{"formula": "VZn3–Si(111) interface, with Se segregation", "xc": "ML-r2SCAN with HSE06 band edges", "remark": "this method failed a lab check", "φ_Bn [eV]": 0.46}
{"formula": "Ca5Sb3–4H-SiC(000-1) interface", "xc": "ML-r2SCAN with HSE06 band edges", "remark": "this method failed a lab check", "φ_Bn [eV]": 2.42}